Estimated by a model fitted to DFT

film of tetragonal TaO2(101) on hexagonal Hf3Al3C5(0001)
functional: ML-predicted r2SCAN+rVV10
interface separation energy: 2.5 J/m^2

film of cubic TaN(100) on orthorhombic Ru2Si(010)
functional: ML-predicted r2SCAN+rVV10
interface separation energy: 3.5 J/m^2

Pm-3m TmTl(111) on Pm-3m NbIr3(100)
functional: ML-predicted r2SCAN+rVV10
interface separation energy: 3.9 J/m^2

Cu(001)–O-terminated PtCoO2(01−11) interface
functional: ML-predicted r2SCAN+rVV10
remark: this method has passed no lab check, and failed one on pairs that react
work of interfacial separation per unit area: 2.2 J/m^2

Pm-3m AuZn(110) on Pnma LaYO3(001)
functional: ML-predicted r2SCAN+rVV10
remark: this method failed a lab check: work of separation
interface separation energy: 1.3 J/m^2

Mg(0001)–WO2(111) interface
functional: ML-predicted r2SCAN+rVV10
remark: this method has passed no lab check, and failed one on pairs that react
work of interfacial separation per unit area: 1.5 J/m^2

film of cubic YZn(100) on hexagonal Sr(0001)
functional: ML-predicted r2SCAN+rVV10
interface separation energy: 1.7 J/m^2

Fm-3m Al(100) on Pm-3n Mo3Ge(110)
functional: ML-predicted r2SCAN+rVV10
interface separation energy: 4.6 J/m^2

Al(001)–Ta2O5(110) interface
functional: ML-predicted r2SCAN+rVV10
remark: this method failed a lab check: a work of adhesion's change between two substrates
work of interfacial separation per unit area: 1.1 J/m^2

film of monoclinic Ni3Sn4(100) on cubic NdB6(111)
functional: ML-predicted r2SCAN+rVV10
interface separation energy: 2.1 J/m^2

Al3Sc(111) on ThO2(111) (fluorite structure)
functional: ML-predicted r2SCAN+rVV10
remark: this method failed a lab check: a work of adhesion's change between two substrates
work of interfacial separation per unit area: 0.9 J/m^2

I4/mmm TiAl3(101) on Pnma InSbS3(001)
functional: ML-predicted r2SCAN+rVV10
remark: this method failed a lab check: work of separation
interface separation energy: 2.4 J/m^2